Neural-network predictions for possibly hypothetical materials (not calculations):

Al2MgPtO6 (P2_1/c), antisite Pt on the Al sublattice; ML-r2SCAN with HSE06 band edges (remark: further charges may be stable); (0/-) acceptor level above the valence band: 2.94 eV
BaSnO3/KNbO3 interface, coherently strained to (001)-oriented Ba0.5Sr0.5Zr0.25Sn0.75O3; an ML model of a dielectric-dependent hybrid+SOC (remark: this method failed a lab check); valence band offset (BaSnO3 relative to KNbO3): -0.65 eV
Sr7Bi16HgO48 (10-13) surface (P-31m); ML-r2SCAN; γ_surf: 0.81 J m⁻²
V2Se3S (Pm); ML-r2SCAN+rVV10; bulk modulus K: 40.8 GPa
Li12O4ICl3 (110) surface (Im-3m); ML-r2SCAN; E_vac − E_VBM: 4.87 eV
LuAl12Zn2Ni2 (C2); ML-r2SCAN; modulus of rigidity: 58 GPa
V (110)/LaPO4 (001) interface; ML-r2SCAN+rVV10 with HSE06 band edges; ΦBn: 2.57 eV
Li6PCl5Te (Cc); ML-r2SCAN; static dielectric constant ε0: 7.2
Mg4V3O7 (C2/m), calculated at 300 K; ML-r2SCAN+U; lattice thermal conductivity without isotope scattering: 26.6 W/m-K
InGa3N4 (Cm), La substitutional on Ga; an ML model of the study of a defect (r2SCAN, against HSE06's band edges) (remark: further charges may be stable); defect formation energy at mid-gap under the most favorable growth conditions: 1.97 eV
cubic TbHg (100) grown on D0a TaNi3 (010); ML-r2SCAN+rVV10 (remark: this method failed a lab check); ideal work of separation: 4.14 J m⁻²
Sn15Ge16As19Se50 glass; ML-r2SCAN with HSE06's shift (remark: a learned potential made the glass; this method failed a lab check); estimated Tauc optical gap: 1.11 eV